Estimates for ideal, clean interfaces

ML-estimated r2SCAN+rVV10 gives rhombohedral antimony(0001) on rhombohedral LaCuO₂(112̄0) (remark: this method failed a lab check: work of separation) a work of separation of 0.41 J m-2. ML-estimated r2SCAN+rVV10 predicts that cubic titanium nitride (100) on cubic holmium oxide (110) (remark: this method failed a lab check: work of separation) has a work of separation of 1.79 J m-2. ML-estimated r2SCAN+rVV10 predicts that cubic sodium(111) on hexagonal Ba₄Ta₂O₉(0001) (remark: this method failed a lab check: work of separation) has a work of separation of 0.66 J m-2. ML-estimated r2SCAN+rVV10 predicts that orthorhombic Ti₃B₄(001) on cubic aluminum(110) has a work of separation of 3.02 J m-2.